Read every value below as a machine-learned estimate of what the stated method would give, not as a calculation or measurement. Some random noise has been added.

The pairing energy (positive if bound) for neutral pair from neutral constituents that ML-HSE06 assigns to the C_i-Bi_O complex in hexagonal La2O3 is 1.01 eV.
For a tellurium-site vacancy paired with zinc-site magnesium (V_Te–Mg_Zn) in zinc telluride (ZnTe) (F-43m), the association energy for neutral pair from neutral constituents (positive means attraction) expected from ML-HSE06 is 0.1 eV.
This section concerns the carbon–palladium complex (C_Ge–Pd_Ge) in α-quartz GeO2 (P3121, #152), whose binding energy of the complex for neutral pair from neutral constituents (positive = bound) in ML-HSE06 is about 1.6 eV.
The pair binding energy for neutral pair from neutral constituents (positive = bound) for Sb on B's site next to Sc on B's site in BN (F-43m), according to ML-HSE06, is about 0.53 eV.
The value we adopt for the ML-HSE06 binding energy Eb (energy cost of separating the pair) for neutral pair from neutral constituents of Ta on B's site next to interstitial Al in BN (F-43m) is -0.4 eV.
With the ML-HSE06 functional, the pairing energy (neutral pair from neutral constituents, isolated defects minus complex) for Ag_Ga–Re_Ga in gallium monoarsenide (GaAs) works out to 0.6 eV.
Result for substitutional iron on the tungsten site paired with interstitial molybdenum (Fe$_\text{W}$–Mo$_\text{i}$) in 2H-tungsten(IV) sulfide (P6$_3$/mmc), ML-HSE06 level, complex binding energy (positive if bound) for neutral pair from neutral constituents: 2.38 eV.
For reference, the ML-HSE06 binding energy of the complex (neutral pair from neutral constituents, energy cost of separating the pair) for the Li interstitial complexed with substitutional P on the O site in ordered Hf0.5Zr0.5O2 (Pc, an ordered alloy) is 2.91 eV.
The ML-HSE06 binding energy (positive if they attract) (between neutral defects) for the v_Ga-Ge_In complex in CuAu-I ordered In0.5Ga0.5As (modeled as an ordered alloy) is about 1.08 eV.
With exchange and correlation described by ML-HSE06, the pairing energy (> 0 is attractive) for neutral defects for a cobalt interstitial neighboring a gold interstitial (Co_i–Au_i) in bixbyite In2O3 (Ia-3) is about 1.7 eV.
For reference, the ML-HSE06 binding energy (positive if they attract) (between neutral defects) for Bi on Sn's site next to interstitial Au in rutile SnO2 (P42/mnm) is 1.6 eV.
The value we adopt for the ML-HSE06 binding energy (positive if they attract) (between neutral defects) of a vacancy on the Zn sublattice neighboring Be incorporated on the Zn sublattice (V_Zn–Be_Zn) in zinc-blende SeZn is 0.72 eV.
Within the ML-HSE06 approximation, the pair binding energy (positive = bound) for neutral pair from neutral constituents for the complex formed by a Pt substitutional on B and a Sc interstitial defect in zincblende boron arsenide takes the value about 0.8 eV.
Density functional theory with ML-HSE06 puts the pairing energy (> 0 is attractive) for neutral defects for Au on Ge's site next to interstitial Au in alpha-quartz GeO2 (P3121) at about 1.96 eV.
In the ML-HSE06 description of a pair made of an Ag-for-In substitution and a vacancy on the O sublattice in IGZO (InGaZnO₄) (P2/m, alloy in an ordered configuration), the complex binding energy (neutral pair from neutral constituents, positive means attraction) is 3.41 eV.
We consider the complex formed by a sulfur-on-oxygen substitution and a nickel interstitial defect in B4 ZnO, for which the ML-HSE06 association energy (neutral defects, > 0 is attractive) is 0.2 eV.
